{"formula": "rhombohedral RbMo6O7(12-32) slab", "sg": "R-3", "xc": "ML-DFT (r2SCAN)", "surface energy [J/m2]": 1.08}
{"formula": "CoSb on amorphous HfSiO4", "xc": "ML-DFT (r2SCAN)", "remark": "a learned potential made the glass; this method failed a lab check", "eWF [eV]": 4.90}
{"formula": "monoclinic Al2SnSi2O8(110) slab", "sg": "C2/c", "xc": "ML-DFT (r2SCAN)", "ionization energy [eV]": 6.45}
{"formula": "monoclinic Ta6Ti9Ag3Te4Se18", "sg": "C2/c", "xc": "ML-r2SCAN+D4", "formation energy per atom [eV per atom]": -0.97}
{"formula": "trigonal SrAcTcN4", "sg": "P-3m1", "xc": "ML-DFT (r2SCAN)", "K0 [GPa]": 82}
{"formula": "monoclinic Ba8Au2Ge", "sg": "Cm", "xc": "ML-DFT (r2SCAN)", "estimated band-gap energy [eV]": 0.00}
{"formula": "orthorhombic SrCuFe2", "sg": "Cmcm", "xc": "ML-DFT (r2SCAN)", "Drude plasma frequency [eV]": 3.00}
{"formula": "triclinic Ta2Se3S(103) slab", "sg": "P-1", "xc": "ML-DFT (r2SCAN)", "work function φ [eV]": 5.35}
{"formula": "amorphous Hf59Sr21Lu20 oxide", "xc": "ML-r2SCAN+rVV10", "remark": "a learned potential made the glass", "E_form [eV per atom]": -3.68}
{"formula": "orthorhombic YTiRu2", "sg": "Fddd", "xc": "ML-DFT (r2SCAN)", "K0 [GPa]": 158}
{"formula": "cubic SrH2(111) slab", "sg": "Fm-3m", "xc": "ML-DFT (r2SCAN)", "ionization energy [eV]": 4.65}
{"formula": "SrLa2ZnSe5", "sg": "I4/mcm", "case": "neutral Se vacancy, Se-rich", "xc": "ML-r2SCAN+rVV10", "defect formation enthalpy ΔHf [eV]": 2.81}
{"formula": "orthorhombic GdScO3", "sg": "Pnma", "xc": "ML-DFT (r2SCAN)", "clamped-ion dielectric permittivity ε(∞)": 4.48}
{"formula": "monoclinic Mn2Si2S6", "sg": "C2/m", "case": "missing S atom, at the allowed chemical potentials that minimize its formation energy", "xc": "ML-r2SCAN+rVV10 with HSE06 band edges", "remark": "further charges may be stable", "defect formation energy E^f for a mid-gap Fermi level [eV]": 1.53}
{"formula": "tetragonal SrCaLa6Y6", "sg": "I4/mmm", "xc": "ML-DFT (r2SCAN)", "average linear thermal expansivity at T = 300 K [×10⁻⁶ K⁻¹]": 12.0}
{"formula": "rhombohedral BiFeIn2O6", "sg": "R3", "xc": "ML-r2SCAN+U", "electron effective mass [m_e]": 12.3}
{"formula": "amorphous tantalum-zinc-arsenic-tellurium (46 at.% Ta, 19 at.% Zn, 18 at.% As and 17 at.% Te)", "xc": "ML-r2SCAN with HSE06's shift", "remark": "a learned potential made the glass; this method failed a lab check", "estimated Tauc bandgap Eg [eV]": 2.16}
{"formula": "trigonal Sr2AlGaGe2N6", "sg": "P3", "xc": "ML-DFT (r2SCAN)", "clamped-ion dielectric permittivity ε(∞)": 5.02}
{"formula": "orthorhombic MgGa2SiO6", "sg": "Cmcm", "xc": "ML-DFT (r2SCAN)", "K0 [GPa]": 152}
{"formula": "P42/ncm AuI(001) on Cm B4C(010)", "xc": "ML-r2SCAN+rVV10 with HSE06 band edges", "valence-band offset (AuI minus B4C) [eV]": 1.13}
{"formula": "a-IGTO (In:Sn:Ga = 69:20:11)", "xc": "ML-r2SCAN+rVV10", "remark": "a learned potential made the glass", "density (d) [g/cm^3]": 6.69}
{"formula": "triclinic CaMg7Zn7CuO16", "sg": "P1", "case": "at 300 kelvin", "xc": "ML-r2SCAN+U", "lattice thermal conductivity κl in the absence of isotopic disorder [W m⁻¹ K⁻¹]": 9.5}
{"formula": "Sr2WO5", "sg": "Pnma", "case": "neutral O vacancy, O-rich", "xc": "ML-DFT (r2SCAN)", "defect formation enthalpy ΔHf [eV]": 5.43}
{"formula": "SiC", "sg": "P63mc", "case": "B on Si's site", "xc": "an ML model of the study of a defect (r2SCAN, against HSE06's band edges)", "remark": "further charges may be stable", "E_f(defect) at EF = (EV + EC)/2 for the most favorable chemical potentials [eV]": 1.50}
{"formula": "hexagonal Yb2Se(20-21) slab", "sg": "P6_3/mmc", "xc": "ML-DFT (r2SCAN)", "surface energy [J/m2]": 0.73}
{"formula": "monoclinic BiHf8Te15(001) slab", "sg": "C2/m", "xc": "ML-DFT (r2SCAN)", "r²SCAN adsorption energy of N [eV]": -0.34}
{"formula": "ZrAl2", "sg": "P63/mmc", "xc": "ML-DFT (r2SCAN)", "bulk resistivity at room temperature [micro-ohm cm]": 38.1}
{"formula": "ZrInC", "sg": "Cmcm", "case": "(010) surface", "xc": "ML-r2SCAN+D4", "work function φ [eV]": 3.79}
{"formula": "MgB2(0001)/LiPb(11-20), fit 2", "xc": "ML-r2SCAN+rVV10", "remark": "this method failed a lab check", "work of separation W_sep [J/m2]": 2.29}
{"formula": "Ca2Ga2Se6S3", "sg": "Pm", "case": "neutral Ca vacancy, Ca-rich", "xc": "ML-r2SCAN+rVV10", "defect formation enthalpy ΔHf [eV]": 6.55}
{"formula": "Ca11Mn13O32", "sg": "C2/m", "xc": "ML-r2SCAN+U", "K0 [GPa]": 149}
{"formula": "a-Al24.4La17O51.6N7", "xc": "ML-DFT (r2SCAN)", "remark": "a learned potential made the glass", "static dielectric constant": 16.2}